Formula & Space group & Case & Method & Heat of solution from its element [eV] \\
\hline
Pd & Fm-3m & dilute V solute & ML-DFT (r2SCAN) & -1.54 \\
A15 tungsten & - & Cu at infinite dilution & ML-DFT (r2SCAN) & 1.23 \\